Neural-network predictions (not calculations).

Compound & Symmetry & Theory & Remark & Result \\
\hline
intermetallic Sr$_2$Au$_9$Zn$_3$(110) surface & C222, no. 21 & ML-r2SCAN+rVV10 & - & work function 4.19 eV \\
amorphous Al$_2$O$_3$-SiO$_2$-HfO$_2$ (molar ratio 27.4:52.2:20.4) & - & ML-r2SCAN+rVV10 & a learned potential made the glass & formation energy -3.16 eV/atom \\